Estimates, from a fitted model

Columns: ML-estimated bandgap [electron-volts]; ML-estimated bulk modulus [gigapascals]
K1.6Rb0.4PtCl6 2.02 15
RbAg5Te3 0.61 35
Rb2Sb2PdSe6 1.23 20
K2Sn3Ba3O9F2 3.88 90
Ge4P4Ru 1.46 110
CsYGeS4 3.26 25
Rb0.99K0.01H 4.82 10
EuHgSnSe4 1.79 34